Machine-learning estimates for known or invented materials (not calculations)

[ML-r²SCAN+rVV10] SrSnO2 in P21/c, (001) surface: estimated surface band gap = 1.67 eV
[ML-r2SCAN] molybdenum(VI) oxide in Pna21, no. 33, (100) facet: estimated surface band gap = 2.00 eV
[ML-r2SCAN] Mg2AlSbN4 in Pmn21, no. 31, (010) facet: estimated surface band gap = 2.06 eV
[ML-r²SCAN+rVV10] Pr4N2Te3 in Pnma, no. 62, (011) facet (remark: 4f levels left out): estimated surface band gap = 0.98 eV
[ML-r2SCAN] CeSeF in P4/nmm, no. 129, (001) facet: estimated surface band gap = 0.62 eV
[ML-r2SCAN] Be2GeSiN4 in Pmn21, (010) surface: estimated surface band gap = 3.85 eV
[ML-r2SCAN] CaZnO2 in Pmc21, no. 26, (110) facet: estimated surface band gap = 2.38 eV
[ML-r2SCAN] OsAs2 in Pnnm, no. 58, (010) facet: estimated surface band gap = 0.31 eV
[ML-r2SCAN] tantala in C2/c, no. 15, (10-1) facet: estimated surface band gap = 3.37 eV
[ML-r²SCAN+rVV10] scandium(III) sulfide in C2/m, no. 12, (10-1) facet: estimated surface band gap = 1.32 eV
[ML-r2SCAN] MgB3O5(OH) in Pna21, (100) surface: estimated surface band gap = 5.16 eV
[ML-r2SCAN] Fe2In2Al2O9 in Pbam, no. 55, (100) facet: estimated surface band gap = 1.49 eV
[ML-r2SCAN] orthorhombic gadolinium indate, (100) facet: estimated surface band gap = 2.48 eV
[ML-r²SCAN+U+rVV10] rubidium nickel tribromide in P63/mmc, no. 194, (10-12) facet: estimated surface band gap = 1.80 eV
[ML-r2SCAN] calcium silicon nitride in Cmce, no. 64, (021) facet: estimated surface band gap = 2.61 eV
[ML-r2SCAN] samarium orthoferrite in P-1, no. 2, (221) facet (remark: 4f levels left out): estimated surface band gap = 2.30 eV